Calculated results with some random noise added

monoclinic HfO2 in P21/c, N at a site normally held by O immediately neighbouring the C_O substitutional defect / approximate HSE06 (remark: C_O–N_O(+7) may not be converged; the host may rearrange around C_O–N_O(+5); a level of C_O–N_O may be missing) / transition level above valence band (+7/+5): -0.28 eV